Output of a DFT surrogate for known or invented materials

At the ML model of a learned potential level, melt-quenched amorphous Ge48Te21Se31 shows a volumetric mass density of 4.95 g/cm³.

At the ML-HSE06 with spin–orbit coupling level, the Si0.75Ge0.125Sn0.125/Ga0.5625Al0.4375As heterojunction on a (001) GaAs substrate (remark: this method failed a lab check) shows a conduction-band edge of the second layer above that of the first layer of 0.54 eV.

At the ML model of a dielectric-dependent hybrid with spin–orbit coupling level, the Pb0.5Sr0.5HfO3/KTaO3 heterojunction on a (001) PbHf0.25Sn0.75O3 substrate (remark: this method failed a lab check) shows a conduction-band edge of the second layer above that of the first layer of -1.52 eV.

According to ML-r2SCAN, TlInTcAgCl7 in R3 has a hole eff. mass of 4.0 m_0.